Surrogate-model predictions

- Cmce CoGe₂(201) on a Cmc2₁ Zn₂PN₃(100) substrate: surrogate r2SCAN+rVV10 (remark: this method failed a lab check: work of separation) work of separation 1.23 J/m²
- Pm-3n Nb3Ge(110) on Pm-3m HoHg(100): surrogate r2SCAN+rVV10 work of separation 3.32 J/m²
- Fm-3m Pd(111) on P42/mnm RuIn3(001): surrogate r2SCAN+rVV10 (remark: this method failed a lab check: work of separation) work of separation 2.89 J/m²
- Nb₂C(011̄1)–Rh(001) interface: surrogate r2SCAN+rVV10 (remark: this method has passed no lab check, and failed one on pairs that react) work of separation 4.9 J/m²
- P6₃/mmc Pm(0001) on a Pm3̄m SrHg(111) substrate: surrogate r2SCAN+rVV10 work of separation 1.66 J/m²
- Fm3̄m RbCl(110) on a F4̄3m SiC(110) substrate: surrogate r2SCAN+rVV10 work of separation 0.63 J/m²
- Pm3̄n Mo₃Si(111) on a P3̄m1 TiSe₂(0001) substrate: surrogate r2SCAN+rVV10 work of separation 2.1 J/m²
- R32 Ni3Se2(10-11) on Pm-3m Ti3AlN(110): surrogate r2SCAN+rVV10 work of separation 3.61 J/m²